Estimates from a network trained on simulations for possibly hypothetical materials:

Task: estimate the ML-HSE06 + spin-orbit coupling result for the interface of Al0.75Ga0.25As0.375Sb0.625 with InxAl1−xAs (x = 0.625) (substrate: InP(110)) (remark: this method failed a lab check).
Answer: valence band offset Ev(Al0.75Ga0.25As0.375Sb0.625) − Ev(In0.625Al0.375As) 0.40 eV

Q: What does ML-r2SCAN+rVV10 give for amorphous Ca83Si17 oxide (remark: a learned potential made the glass)?
A: The elastic modulus is 72 GPa.

Q: What does ML-r2SCAN with HSE06 band edges give for antisite Cu on the Nb sublattice (CuNb) in Cu6TaNbS8 (No. 216) (in the growth limit that most favours this defect) (remark: further charges may be stable)?
A: The formation energy with the Fermi level at midgap is 1.23 eV.

Q: What does ML-HSE06 on a learned potential's paths give for Li_{i} migration in RbLiTe (No. 129) (ion charge: 1, path: the easiest)?
A: The E_mig is 0.31 eV.

Task: estimate the ML-r²SCAN result for a FeMg gate electrode on amorphous SiO2 (remark: a learned potential made the glass; this method failed a lab check).
Answer: metal gate effective work function 3.33 eV

Task: estimate the ML-HSE result for Te3S2 (No. 12).
Answer: estimated band gap 0.58 eV

Q: What does ML-HSE give for ZnSb (Pbca)?
A: The E_form is -0.09 eV atom⁻¹.

Q: What does ML-r²SCAN give for Y3ScIn4NiIr3 (No. 42)?
A: The K0 is 109 GPa.